ML estimates for possibly hypothetical materials (not simulated directly).

[ML-HSEsol] Cd9Tl6Ge2Te18Se2 (Pmn21): electronic dielectric constant = 9